Surrogate-model predictions

Task: estimate the surrogate r2SCAN+rVV10 result for a film of Cmcm NiB (010) on I4/mmm OsAl2 (001) (remark: this method failed a lab check: work of separation).
Answer: interface separation energy 2.8 J/m2

Q: What does surrogate r2SCAN+rVV10 give for a film of P-3m1 CaZn2P2 (0001) on P-3m1 MgO2H2 (0001)?
A: The interface separation energy is 0.3 J/m2.

Q: What does surrogate r2SCAN+rVV10 give for a film of Pm-3m YbIn (100) on Pm-3m LaPd3 (100)?
A: The interface separation energy is 3.1 J/m2.

Q: What does surrogate r2SCAN+rVV10 give for Pm-3n Nb3Pt(110) on Pm-3m TiRe(110)?
A: The interface separation energy is 5.2 J/m2.

Q: What does surrogate r2SCAN+rVV10 give for Au (001) bonded to B-terminated rhombohedral MoB2-type MoB2 (0001) (remark: this method has passed no lab check, and failed one on pairs that react)?
A: The work of interfacial separation per unit area is 2.4 J/m2.

Task: estimate the surrogate r2SCAN+rVV10 result for a film of P63/mmc Re (10-11) on I41/amd ScVO4 (110) (remark: this method failed a lab check: work of separation).
Answer: interface separation energy 2.1 J/m2

Q: What does surrogate r2SCAN+rVV10 give for a film of P63/mmc Zr (0001) on P6422 TaSi2 (0001)?
A: The interface separation energy is 4.4 J/m2.

Q: What does surrogate r2SCAN+rVV10 give for a film of P-3m1 Pr2O2Se (0001) on R-3m NaErS2 (0001)?
A: The interface separation energy is 0.6 J/m2.

Q: What does surrogate r2SCAN+rVV10 give for a film of Fd-3m Ti2C (111) on Fm-3m Al (111)?
A: The interface separation energy is 3.7 J/m2.

Task: estimate the surrogate r2SCAN+rVV10 result for a film of P63/mcm Zr5Si3 (10-10) on Pnma Co2Si (100).
Answer: interface separation energy 5.1 J/m2

Q: What does surrogate r2SCAN+rVV10 give for a film of P63mc Ru7B3 (10-10) on P63/mmc Mg (10-11)?
A: The interface separation energy is 3.4 J/m2.

Q: What does surrogate r2SCAN+rVV10 give for a film of P63/mmc Ta4AlC3 (0001) on Fd-3m LuRh2 (100)?
A: The interface separation energy is 4.6 J/m2.

Q: What does surrogate r2SCAN+rVV10 give for a film of Pmn21 AgCu2PS4 (010) on R-3m CsICl2 (01-12)?
A: The interface separation energy is 0.3 J/m2.

Task: estimate the surrogate r2SCAN+rVV10 result for a film of Pm-3m MgPd (110) on P42/mnm RuO2 (100).
Answer: interface separation energy 3 J/m2

Q: What does surrogate r2SCAN+rVV10 give for Fm-3m Pd(100) on Pnma SrSnO3(001) (remark: this method failed a lab check: work of separation)?
A: The interface separation energy is 1.8 J/m2.

Q: What does surrogate r2SCAN+rVV10 give for a film of I4/mmm WSi2 (101) on Fm-3m CeO2 (110) (remark: this method failed a lab check: work of separation)?
A: The interface separation energy is 1.6 J/m2.

Q: What does surrogate r2SCAN+rVV10 give for a film of Immm V3B4 (001) on Pnma FeB (001)?
A: The interface separation energy is 4.5 J/m2.

Task: estimate the surrogate r2SCAN+rVV10 result for R-3m NaTmS2(0001) on F-43m AgI(100).
Answer: interface separation energy 0.6 J/m2

Q: What does surrogate r2SCAN+rVV10 give for Pm-3n Mo3Ge(110) on R3m CsGeI3(11-20) (remark: this method failed a lab check: work of separation)?
A: The interface separation energy is 2 J/m2.

Task: estimate the surrogate r2SCAN+rVV10 result for a film of Pm-3m NdCd (110) on P-43m Cu3TaSe4 (110) (remark: this method failed a lab check: work of separation).
Answer: interface separation energy 1.6 J/m2

Q: What does surrogate r2SCAN+rVV10 give for a film of R-3m Ti8C5 (01-15) on P4/nmm Ta2Se (001)?
A: The interface separation energy is 1.1 J/m2.

Task: estimate the surrogate r2SCAN+rVV10 result for F-43m LiZnN(110) on F-43m YPtSb(110).
Answer: interface separation energy 1.6 J/m2

Q: What does surrogate r2SCAN+rVV10 give for a film of Pm-3m Ca3SnO (110) on F-43m ZnSe (110)?
A: The interface separation energy is 0.9 J/m2.

Task: estimate the surrogate r2SCAN+rVV10 result for Ca(111) on HfGeO4(112) (scheelite structure) (remark: this method failed a lab check: a work of adhesion's change between two substrates).
Answer: work of interfacial separation per unit area 2.7 J/m2

Q: What does surrogate r2SCAN+rVV10 give for a film of P42/mnm TaO2 (100) on Pm-3m LaPd3 (100)?
A: The interface separation energy is 1.4 J/m2.

Q: What does surrogate r2SCAN+rVV10 give for Sc (0001) bonded to rock salt-type VC (110) (remark: this method has passed no lab check, and failed one on pairs that react)?
A: The work of interfacial separation per unit area is 5.3 J/m2.

Q: What does surrogate r2SCAN+rVV10 give for Pm-3n Nb3Sn(110) on Cmcm ZrSi2(001)?
A: The interface separation energy is 4.3 J/m2.

Q: What does surrogate r2SCAN+rVV10 give for P21/m Pt6Si5(001) on Cmcm BaZnOS(110) (remark: this method failed a lab check: work of separation)?
A: The interface separation energy is 1.9 J/m2.

Q: What does surrogate r2SCAN+rVV10 give for a film of Cmce P (010) on Fm-3m Li2Te (110)?
A: The interface separation energy is 0.3 J/m2.

Task: estimate the surrogate r2SCAN+rVV10 result for Cmcm Zr3AlN(010) on R-3m Ba3V2O8(01-15) (remark: this method failed a lab check: work of separation).
Answer: interface separation energy 1.8 J/m2

Q: What does surrogate r2SCAN+rVV10 give for a film of Fm-3m Ni (100) on Pnma Na2S5 (011) (remark: this method failed a lab check: work of separation)?
A: The interface separation energy is 2.8 J/m2.

Q: What does surrogate r2SCAN+rVV10 give for a film of Im-3m Na (100) on Ama2 Sr2GeSe4 (100) (remark: this method failed a lab check: work of separation)?
A: The interface separation energy is 0.9 J/m2.